ML estimates for materials that may not exist.

Crystal & Space group & Theory & Remark & Maximum zone-center phonon frequency (no LO-TO splitting) [cm^-1] \\
\hline
monoclinic ordered Zr₀.₅Ti₀.₅S₂ & P2/c, no. 13 & ML-r²SCAN & without LO-TO splitting & 389 \\
cubic Lu₂SCl₄ & Pa3̄, no. 205 & ML-r²SCAN & without LO-TO splitting & 349 \\
monoclinic Na₅PaS₅ & C2/m, no. 12 & ML-r²SCAN+rVV10 & without LO-TO splitting & 332 \\
hexagonal Rb₄Tc₆S₁₃ & P6₃mc, no. 186 & ML-r²SCAN & without LO-TO splitting & 435 \\
monoclinic Tl₄Ca₃O₉ & Cm, no. 8 & ML-r²SCAN0 & without LO-TO splitting & 601 \\
Ti9Cu3Sn2OsW3S16 & P-4m2 & ML-r²SCAN & without LO-TO splitting & 421 \\
monoclinic Sr₆CuFe₂WO₁₄ & C2, no. 5 & ML-r²SCAN+U & without LO-TO splitting & 774 \\
tetragonal InAsS₄ & I4̄, no. 82 & ML-r²SCAN & without LO-TO splitting & 406 \\
tetragonal Gd₂WO₆ & I4₁/acd, no. 142 & ML-r²SCAN & without LO-TO splitting & 912 \\
tetragonal CrSnRuSe₆ & P4₂nm, no. 102 & ML-r²SCAN+U & without LO-TO splitting & 276 \\
monoclinic GaCo₂SiO₄ & Cm, no. 8 & ML-r²SCAN+U & without LO-TO splitting & 939 \\
orthorhombic lutetium oxysulphide & Imma, no. 74 & ML-r²SCAN & without LO-TO splitting & 561 \\
monoclinic RbTaAgNO₆ & C2/m, no. 12 & ML-r²SCANh & without LO-TO splitting & 1280 \\
monoclinic Sr₂LaCdNiRuO₈ & C2/c, no. 15 & ML-r²SCAN & without LO-TO splitting & 703 \\
rhombohedral Li₄Hf₂Si₃O₁₂ & R3̄c, no. 167 & ML-r²SCAN & without LO-TO splitting & 1088 \\
rhombohedral Ca₆PaSeN₅ & R3m, no. 160 & ML-r²SCANh & without LO-TO splitting & 591 \\
BaMnCl4 & Cmc21 & ML-r²SCAN+U & without LO-TO splitting & 275 \\
monoclinic Ca₂CuSn₃S₈ & Cm, no. 8 & ML-r²SCAN & without LO-TO splitting & 330 \\
orthorhombic disodium hexafluorotitanate & Pmc2₁, no. 26 & ML-r²SCAN & without LO-TO splitting & 659 \\
NiCl2 & R-3m & ML-r²SCAN+U+rVV10 & without LO-TO splitting & 288 \\
tetragonal AgMnOTe & P4/nmm, no. 129 & ML-r²SCAN & without LO-TO splitting & 453 \\
rhombohedral CrAlO₃ & R3̄c, no. 167 & ML-r²SCAN & without LO-TO splitting & 763 \\
CaY2ZnO5 & P4bm & ML-r²SCAN & without LO-TO splitting & 658 \\
orthorhombic RbY₃ScInO₈ & Pmn2₁, no. 31 & ML-r²SCAN & without LO-TO splitting & 650 \\